Estimates for ideal, clean interfaces

| Compound | Method | Remark | Work of separation [J/m^2] |
|---|---|---|---|
| Au (100) on top of CdP$_{2}$ (100) | estimated r²SCAN+rVV10 | this method failed a lab check: work of separation | 1.44 |
| Ti$_{3}$AlC (111) on top of FeNi (001) | estimated r²SCAN+rVV10 | - | 4.65 |
| Ti$_{5}$Se$_{4}$ (110) on top of In (001) | estimated r²SCAN+rVV10 | - | 0.85 |
| Ta$_{2}$AlC (0001) on top of ZrPtGe (001) | estimated r²SCAN+rVV10 | - | 4.45 |